Estimates, from a fitted model

Columns: ML-estimated bandgap [eV]; ML-estimated enthalpy of formation [eV per atom]
GaSe0.08Te0.92 is 1.59 -0.56
Si0.92Ge0.08O2 is 7.89 -3.05
Al0.03Ga0.97N is 3.40 -0.75
Te0.5Se0.5I4 is 1.21 -0.05
CaHo2B4O10 (space group P21/c) is 6.67 -3.27
Co2OBr is 2.15 -0.82
KTb0.03Dy0.97Se2O8 is 4.68 -1.80
KErCl1.6I2.4O12 is 4.71 -0.85
Sr3Ca3Nb2O11 is 4.07 -3.25
Tl0.8In0.9Sn0.1Se2 is 1.74 -0.56
Ga0.71In0.29As0.8Sb0.2 is 0.74 -0.32
Rb2Mo2PbO8 is 3.62 -2.02
NdFeSO6 (space group P-3, trigonal) is 2.57 -2.33
CsTl4Bi2Sb4S17 is 1.55 -0.37
Na5B2BrO5 is 4.88 -2.26
Cu1.92O0.9N0.1656V0.0144 is 2.33 -0.45
CuPAu0.94Li0.06Se3 is 1.37 -0.18
Li2O4GeSr is 5.73 -2.54
Cs2NiSn3S8 is 1.84 -0.79
Mg0.97Li0.03V2O4 is 1.49 -2.75
Nd2TiZnO6 is 3.43 -3.28
Sr0.95Eu0.05ZnPH is 1.47 -0.75
Ge0.94Sn0.06O2 is 4.49 -1.94
Gd1.6La0.4Ti2S2O5 is 1.87 -3.16